Surrogate-model predictions

Task: estimate the ML-estimated HSE06 result for Cu on Hf's site next to interstitial Co in m-HfO2 (remark: shallow levels aren't counted).
Answer: 0/-1 thermodynamic level below the CBM 2.9 eV

Q: What does ML-predicted HSE06 give for Sr on Zr's site next to interstitial Be in HfZrO4 (Pc) (an ordered alloy) (remark: shallow levels aren't counted)?
A: The E_C − ε(-2/-4) is 0.06 eV.